Rh(001) on ZrSi(210) (FeB structure)
functional: ML-r2SCAN+rVV10
remark: this method failed a lab check
ideal work of separation (W_sep): 4.94 J m⁻²

Pd(NbO3)2 (No. 14)
functional: ML-r²SCAN
me*: 1.95 mₑ

Mg5As8 (No. 12)
functional: ML-HSE06
predicted bandgap: 1.09 eV

amorphous SiO2/HfO2 with a mixed-oxide dipole layer (75% V, 25% P)
functional: ML-r²SCAN
remark: a learned potential made the glass; this method failed a lab check; the HfO2 is largely crystalline
Vth shift: -0.303 V

Ca5Ru2In (No. 140)
functional: ML-r²SCAN
heat of formation: -0.16 eV per atom

Ca2AsO4 (No. 62)
functional: ML-r2SCAN+rVV10
remark: without LO-TO splitting
highest phonon wavenumber at q = 0 (without LO–TO splitting): 814 cm-1

CsDyCdSe3 (No. 63)
functional: ML-r2SCAN and r2SCAN+rVV10
static k value: 11.2

ML arsenene/VTe2 interface
functional: ML-r2SCAN+rVV10 with HSE06 band edges
remark: this method failed a lab check
Schottky barrier Φn: 1.19 eV

LiSbS2 (C2/c)
functional: ML-r2SCAN, averaged at 300 K, over all directions
mean hole effective mass mh*: 0.250 mₑ

ScB2(0001) on top of Pr2O2Se(0001)
functional: ML-r2SCAN+rVV10 with HSE06 band edges
remark: this method failed a lab check; 4f levels left out
Schottky barrier Φn: 0.67 eV

La3CuSnSe7 (P63), Sn on La's site
functional: ML-r2SCAN+rVV10 with HSE06 band edges
remark: further charges may be stable
(0/-) acceptor level above the valence band: 0.41 eV

ScNbO4(110) on a WC(10-11) substrate, fit 2
functional: ML-r2SCAN+rVV10
remark: this method failed a lab check
separation work: 2.33 J m⁻²

amorphous Si0.74P0.16Sr0.1Ox
functional: ML-r²SCAN
remark: a learned potential made the glass
static relative permittivity εr: 4.84

Si2N5 (No. 33)
functional: ML-PBEsol
K0: 53 GPa

BaTe4O9 (No. 15), substitutional N impurity at the O site (N(O)), growth conditions most conducive to defect formation
functional: ML-r2SCAN with HSE06 band edges
remark: further charges may be stable
energy of defect formation with the Fermi level at the gap centre: 2.93 eV

Ag8InGa7O16 (No. 12), H at an interstitial site (H(i)), growth conditions most conducive to defect formation
functional: ML-r2SCAN with HSE06 band edges
remark: further charges may be stable
energy of defect formation with the Fermi level at the gap centre: 1.03 eV